These calculated values have been blurred a little, so none is exact

alpha-Al2O3, O-site vacancy paired with C at the O position by approximate HSE06 (remark: the host may rearrange around C_O–v_O(+8); C_O–v_O(+8) may not be converged; C_O–v_O(+6) can rearrange into a lower defect; the host may rearrange around C_O–v_O(+6); C_O–v_O(+6) may not be converged) => charge-state transition level (+8/+6) referenced to the VBM 0.3 eV
zinc-blende ZnSe (space group F-43m), Se-site vacancy paired with Cl at the Se position by approximate HSE06 (remark: the host may rearrange around Cl_Se–v_Se(+1); the host may rearrange around Cl_Se–v_Se(-1)) => charge-state transition level (+1/−1) referenced to the VBM 2.24 eV
monoclinic ZrO2, F at the O position paired with Cl at the O position by approximate HSE06 => charge-state transition level (0/−2) referenced to the VBM 5.29 eV
HfZrO4 (space group Pc), H interstitial paired with C at the O position, atomically ordered alloy by approximate HSE06 (remark: the host may rearrange around C_O–H_i(+7); C_O–H_i(+7) may not be converged) => charge-state transition level (+7/+5) referenced to the VBM 2.42 eV
alpha-quartz GeO2 (space group P3121), Al on Ge's site next to F on O's site by approximate HSE06 => charge-state transition level (+1/0) referenced to the VBM 0.5 eV
monoclinic HfO2, Zr at the Hf position paired with La at the Hf position by approximate HSE06 => charge-state transition level (0/−1) referenced to the VBM 0.46 eV
diamond cubic Si, substitutional Pt dopant paired with a substitutional Ga dopant by approximate HSE06 => charge-state transition level (+1/0) referenced to the VBM 0.69 eV
bixbyite In2O3, Si at the In position paired with Si at the In position by approximate HSE06 => charge-state transition level (+3/+2) referenced to the VBM 0.48 eV